{"formula": "CaZr₀.₇₅Hf₀.₂₅O₃/CaHfO₃ heterojunction (substrate: SrTiO₃(001))", "xc": "an ML model of a dielectric-dependent hybrid+SOC", "remark": "this method failed a lab check", "E_c(CaHfO₃) - E_c(CaZr₀.₇₅Hf₀.₂₅O₃) [eV]": 0.5}
{"formula": "K₀.₅Na₀.₅NbO₃/NaNbO₃ heterojunction (substrate: K₀.₅Na₀.₅NbO₃(001))", "xc": "an ML model of a dielectric-dependent hybrid+SOC", "remark": "this method failed a lab check", "E_c(NaNbO₃) - E_c(K₀.₅Na₀.₅NbO₃) [eV]": 0.2}
{"formula": "BaHf0.5Ge0.5O3/PbZr0.5Ti0.5O3 on SrZrO3(001)", "xc": "an ML model of a dielectric-dependent hybrid+SOC", "remark": "this method failed a lab check", "E_c(PbZr₀.₅Ti₀.₅O₃) - E_c(BaHf₀.₅Ge₀.₅O₃) [eV]": -1.9}
{"formula": "Ca₀.₅Pb₀.₅Zr₀.₇₅Sn₀.₂₅O₃/LaScO₃ heterojunction (substrate: SrZr₀.₅Sn₀.₅O₃(001))", "xc": "an ML model of a dielectric-dependent hybrid+SOC", "remark": "this method failed a lab check", "E_c(LaScO₃) - E_c(Ca₀.₅Pb₀.₅Zr₀.₇₅Sn₀.₂₅O₃) [eV]": 0.8}